Surrogate-model predictions

crystal & space group & case & functional & remark & result \\
\hline
zinc-blende GaAs & F-43m & In on Ga's site next to Zr on Ga's site & ML-HSE06 & - & binding energy of the complex (positive means attraction) for EF at the VBM 0 eV \\
baddeleyite-type hafnium oxide & - & pair made of a Sc substitutional on Hf and a Ta substitutional on Hf (Sc_Hf–Ta_Hf) & ML-estimated HSE06 & - & binding energy of the complex (positive means attraction) for Sc_Hf[−] + Ta_Hf[−] -> (Sc_Hf-Ta_Hf)[2−] -0.15 eV \\
beta-silicon nitride & - & pair made of a Ge substitutional on Si and a Zr substitutional on Si (Ge_Si–Zr_Si) & estimated HSE06 & shallow levels aren't counted & (0/2−) defect level above the top of the valence band 4.39 eV \\
low quartz (silica) & - & pair made of a Ga substitutional on O and interstitial H (Ga_O–H_i) & surrogate HSE06 & shallow levels aren't counted & (+/0) defect level above the top of the valence band 2.53 eV \\
zinc-blende ZnTe & F-43m & Zr hopping between interstitial positions, q = +4 & ML-r2SCAN & - & migration barrier 1.59 eV \\
diamond-cubic silicon & Fd-3m & Cr hopping between interstitial positions, q = +3 & ML-estimated r2SCAN & - & migration barrier 1.29 eV \\
rutile tin dioxide & P42/mnm & pair made of a La substitutional on Sn and a Zr substitutional on Sn (La_Sn–Zr_Sn) & ML-estimated HSE06 & - & binding energy of the complex (positive means attraction) for neutral defects 0.4 eV \\
fcc aluminum & Fm-3m & vacancy-assisted diffusion of substitutional Ga on Al sites & ML-estimated r2SCAN & - & migration barrier 0.87 eV \\
wurtzite beryllium oxide & P63mc & Ge hopping between interstitial positions, q = +2 & ML-predicted r2SCAN & - & migration barrier 1.64 eV \\
InP & F-43m & Nb migration by the interstitial mechanism, zinc-blende, charge +5 & ML-r2SCAN & - & migration barrier 2.48 eV \\
hexagonal gallium nitride & - & pair made of a F substitutional on N and a vacancy on the N sublattice (F_N–V_N) & surrogate HSE06 & - & binding energy of the complex (positive means attraction) for EF at the VBM -1.54 eV \\
4H-silicon carbide & - & pair made of interstitial Cr and interstitial F (Cr_i–F_i) & ML-predicted HSE06 & - & binding energy of the complex (positive means attraction) for neutral defects 3.51 eV \\
ZrSiO4 & I41/amd & In on Zr's site next to In on Zr's site & estimated HSE06 & - & binding energy of the complex (positive means attraction) for In_Zr[0] + In_Zr[0] -> (In_Zr-In_Zr)[0] 0.6 eV \\
α-quartz GeO2 & P3121 & Cl on O's site next to N on O's site & estimated HSE06 & - & binding energy of the complex (positive means attraction) for Cl_O[+] + N_O[2+] -> (Cl_O-N_O)[3+] -1.14 eV \\
tungstenite (tungsten disulfide) & P63/mmc & pair made of a Re substitutional on W and a Ta substitutional on W (Re_W–Ta_W) & ML-predicted HSE06 & - & binding energy of the complex (positive means attraction) for neutral defects 1.49 eV \\
CaF2 & Fm-3m & C on F's site next to interstitial C & estimated HSE06 & shallow levels aren't counted & (2+/+) defect level above the top of the valence band 4.1 eV \\